BaSi$_6$/Si (111) interface, with Ga segregation
functional: ML-r2SCAN with HSE06 band edges
remark: this method failed a lab check
Schottky barrier height for electrons: 0.74 eV

Ni$_2$MoO$_5$(110) [Ama2], from the bulk band edges
functional: ML-r2SCAN+U
ionization potential (IP): 7.06 eV

monolayer GeSe on TiC(100)
functional: ML-r2SCAN+rVV10 with HSE06 band edges
remark: this method failed a lab check
Schottky barrier height for electrons: 1.25 eV

Sr(TeO3)2·H2O [C2/c]
functional: ML-DFT (r2SCAN)
m$_h$*: 3.8 m0

Rb2PtI6 [Fm-3m]
functional: ML-hybrid DFT (HSE06)
estimated band gap: 1.04 eV

AlReO5 [Pnma]
functional: ML-DFT (r2SCAN)
ΔH$_f$: -2.23 eV per atom

Sr2NbN3 [Cmc21]
functional: ML-DFT (r2SCAN)
r2SCAN high-frequency relative permittivity: 5.10

ordered SrCa$_3$In$_{0.5}$Al$_{0.5}$ [C2/m]
functional: ML-DFT (r2SCAN)
estimated band gap: 0.00 eV